# Machine-learning estimates for materials that may not exist (not calculations)

BaTi$_{2}$O$_{5}$ (BT2) [C2, monoclinic] / ML-r²SCAN / largest longitudinal component of the piezoelectric stress tensor in any direction: 1.38 C/m²
IrAg$_{2}$BS$_{4}$ [I$\bar{4}$, tetragonal] / ML-r²SCAN / largest longitudinal component of the piezoelectric stress tensor in any direction: 0.33 C/m²
ScGa3(BO3)4 [R32] / ML-r²SCAN / largest longitudinal component of the piezoelectric stress tensor in any direction: 0.77 C/m²
Sc$_{3}$AsS$_{7}$ [C222$_{1}$, orthorhombic] / ML-r²SCAN / largest longitudinal component of the piezoelectric stress tensor in any direction: 0.29 C/m²
Ag$_{2}$SiTeS$_{2}$ [Imm2, orthorhombic] / ML-r²SCAN+rVV10 and r²SCAN / largest longitudinal component of the piezoelectric stress tensor in any direction: 0.32 C/m²
WNiDyLiO$_{6}$ [P2$_{1}$, monoclinic] / ML-r²SCAN+U and HSE06 / largest longitudinal component of the piezoelectric stress tensor in any direction: 0.94 C/m²
Co$_{3}$AsO$_{7}$ [C222$_{1}$, orthorhombic] / ML-r²SCAN / largest longitudinal component of the piezoelectric stress tensor in any direction: 0.14 C/m²
Ca2MnP2 [Cmc21] / ML-r²SCAN and PBEsol+U / largest longitudinal component of the piezoelectric stress tensor in any direction: 0.47 C/m²
C$_{16}$H$_{16}$ClNO$_{3}$S [P2$_{1}$, monoclinic] / ML-r²SCAN / largest longitudinal component of the piezoelectric stress tensor in any direction: 0.09 C/m²
GeB4Se7 [Pmn21] / ML-r²SCAN / largest longitudinal component of the piezoelectric stress tensor in any direction: 0.32 C/m²
SrNaP [P$\bar{6}$2m, hexagonal] / ML-r²SCAN+rVV10 and r²SCAN / largest longitudinal component of the piezoelectric stress tensor in any direction: 0.10 C/m²
FeYP$_{2}$O$_{8}$ [R3, rhombohedral] / ML-r²SCAN+U and HSE06 / largest longitudinal component of the piezoelectric stress tensor in any direction: 0.37 C/m²